ML-HSE06 + SOC predicts that the MgS₀.₄₃₇₅Se₀.₃₁₂₅Te₀.₂₅/GaSb₀.₅As₀.₅ heterojunction, (110) orientation, at the in-plane lattice constant of InAs (remark: this method failed a lab check) has an electron barrier from the first layer into the second of -0.8 eV. ML-r²SCAN gives Sc₀.₅₃Si₀.₃₉Y₀.₀₈O₁.₀₇₁N₀.₄₁₆ glass (remark: a learned potential made the glass) a formation energy of -2.8 eV/atom. ML-HSEsol predicts that CaSr₁₅Te₈S₈ in C2 has an estimated band gap of 2.7 eV. ML-r2SCAN+rVV10 predicts that the (10-11) surface of CsKNaSb in R3m has a surface energy of 0.3 J/m². an ML model of the study of adsorption in HSE06 (starting from r2SCAN's structures) gives the (103) facet of BaZnIn₃ in I4mm an adsorption energy of Cl by HSE06 of -1.7 eV. ML-r2SCAN+rVV10 with HSE06 band edges gives I_Te in lead monotelluride in Fm3̄m (growth conditions most conducive to defect formation) (remark: further charges may be stable) a formation energy with Fermi level in mid gap of 0.0 eV. ML-r2SCAN with HSE06 band edges predicts that N_O in Bi₂InO₄Cl in P4/mmm (growth conditions most conducive to defect formation) (remark: further charges may be stable) has a formation energy with Fermi level in mid gap of 3.0 eV. ML-r2SCAN+rVV10 gives amorphous Si5Te36Se59 (remark: a learned potential made the glass) a formation energy of 0.0 eV/atom. ML-r²SCAN gives a film of Pb₃Ba on ZrO₂, with 2 interfacial O atoms per nm² (remark: a learned potential made the glass) a unrelaxed work of separation of 2.1 J/m². ML-HSE06 + SOC gives GaAs0.375P0.625/AlAs0.3125Sb0.6875 on InP(001) (remark: this method failed a lab check) an electron barrier from the first layer into the second of 0.5 eV. ML-HSE06 gives As₁₀H₆Br₄CuF₂N₂ in P1̄ an estimated band gap of 2.0 eV. ML-r2SCAN+rVV10 gives Sc₀.₄₁Si₀.₃₇Ca₀.₂₂O₀.₆₃N₀.₆₃ glass (remark: a learned potential made the glass) a density of 3.2 g/cm³.